Predictions of a model fitted to DFT for known or invented materials:

Calculations on TiTe on GaN(000-1) with ML-r2SCAN meta-GGA yield a specific interfacial energy of -0.86 J m⁻².
Calculations on ErZn$_{12}$ in contact with InAlAs$_{2}$(001) with ML-r2SCAN meta-GGA yield a specific interfacial energy of 0.55 J m⁻².
With ML-r2SCAN meta-GGA, we obtain for CuGa$_{2}$ in contact with InAs(110) a specific interfacial energy of 0.64 J m⁻².
Calculations on TiAl$_{3}$ in contact with CdTe(001) with ML-r2SCAN meta-GGA yield a specific interfacial energy of 0.96 J m⁻².